These calculated values have been blurred a little, so none is exact

* monoclinic HfO2 [P21/c], vacant Hf site in the first coordination shell of a vacancy left by a missing O atom: approximate HSE06 (remark: the host may rearrange around v_Hf–v_O(+2); a lower state of v_Hf–v_O(+2) may be missing; the host may rearrange around v_Hf(0)) reaction energy gain for v_Hf(0) + v_O(+2) → v_Hf–v_O(+2) 0.6 eV
* β-Ga2O3, nearest-neighbor pair of In in place of one Ga atom and an Al atom occupying a Ga site: approximate HSE06 binding energy with the Fermi level at mid-gap 0.64 eV
* monoclinic ZrO2, F-on-O substitution next to the N-on-O substitution: approximate HSE06 (remark: F_O–N_O(+6) may not be converged) fixed-charge binding energy (q = +6) -0.6 eV
* wurtzite GaN [P63mc], Be atom occupying a Ga site next to a Ge_Ga substitution: approximate HSE06 binding energy for all-neutral constituents 3.23 eV
* Si-I, extra, interstitial N atom beside a C atom at an interstitial site: approximate HSE06 binding energy (positive if they attract) (between neutral defects) 3.25 eV